# Learned estimates of DFT results for materials that may not exist (not simulated directly)

When rhombohedral MgGa10O16 [#160] is calculated with ML-r²SCAN, the electronic permittivity by r2SCAN is 3.7. We ran ML-HSE06, on the structure from r2SCAN on cubic Gd2W3O12 [#230] and found that its electronic permittivity is 2.7.